Learned estimates of DFT results for real and hypothetical materials

Q: What does ML-r²SCAN give for a (0001)-oriented Ge4Mo3N9 surface (P-6m2)?
A: The vacuum work function is 5.24 eV.

Task: estimate the ML-r²SCAN result for a (114)-oriented Pd4Sr2Te3 surface (I-4m2).
Answer: vacuum work function 3.97 eV

Task: estimate the ML-r²SCAN result for the (0001) surface of Mg6AuIn2 (P-62m).
Answer: vacuum work function 3.60 eV

Q: What does ML-r²SCAN give for a (20-21)-oriented MnSc3 surface (P6_3/mmc)?
A: The vacuum work function is 3.30 eV.

Task: estimate the ML-r²SCAN result for the (0001) surface of MgFe6Ge6 (P6/mmm).
Answer: vacuum work function 4.92 eV

Task: estimate the ML-r²SCAN result for the (0001) surface of Gd3In4 (R-3).
Answer: vacuum work function 3.41 eV

Task: estimate the ML-r²SCAN result for a (010)-oriented Mo3Zr2C5 surface (Cmcm).
Answer: vacuum work function 3.72 eV

Q: What does ML-r²SCAN give for the (100) surface of MnPdAuZn (I-4m2)?
A: The vacuum work function is 4.44 eV.

Task: estimate the ML-r²SCAN result for the (11-22) surface of Zr6Mn14CuRh3 (P-3m1).
Answer: vacuum work function 3.78 eV

Task: estimate the ML-r²SCAN result for a (103)-oriented BaTa6Al5As6Ru3 surface (I-4m2).
Answer: vacuum work function 3.97 eV

Q: What does ML-r²SCAN give for a (0001)-oriented In6Hf3Li2N7 surface (R-3m)?
A: The vacuum work function is 3.97 eV.

Task: estimate the ML-r²SCAN result for the (102) surface of Zr2Tc (I4/mmm).
Answer: vacuum work function 3.81 eV

Q: What does ML-r²SCAN give for a (211)-oriented VAmSr2O6 surface (Fm-3m)?
A: The vacuum work function is 3.91 eV.

Task: estimate the ML-r2SCAN+rVV10 result for a (110)-oriented Rb3Po4O12 surface (Im-3m).
Answer: vacuum work function 5.54 eV

Task: estimate the ML-r²SCAN result for a (100)-oriented AuAg5Pd6 surface (C2/m).
Answer: vacuum work function 4.77 eV

Task: estimate the ML-r2SCAN+rVV10 result for a (001)-oriented TiMoC2 surface (I4_1/amd).
Answer: vacuum work function 4.02 eV

Q: What does ML-r²SCAN give for the (110) surface of Co4GeP2Pt4 (C2221)?
A: The vacuum work function is 4.90 eV.

Q: What does ML-r²SCAN give for a (31-3)-oriented PtMoFe3Ti2 surface (Cm)?
A: The vacuum work function is 4.37 eV.

Task: estimate the ML-r²SCAN result for a (31-1)-oriented MnWN2 surface (C2/m).
Answer: vacuum work function 3.71 eV

Q: What does ML-r²SCAN give for a (010)-oriented Pt3Cr surface (Pmmn)?
A: The vacuum work function is 5.13 eV.

Q: What does ML-r²SCAN give for a (110)-oriented Al3RuSc12 surface (P4/mmm)?
A: The vacuum work function is 3.24 eV.

Task: estimate the ML-r²SCAN result for a (110)-oriented WSc3N surface (Pm-3m).
Answer: vacuum work function 2.87 eV

Task: estimate the ML-r²SCAN result for a (111)-oriented Pb9Ni3CuCd3Dy6 surface (Cmmm).
Answer: vacuum work function 3.79 eV

Q: What does ML-r²SCAN give for a (11-20)-oriented Pt5Pd3CrTaHf2 surface (P3m1)?
A: The vacuum work function is 4.65 eV.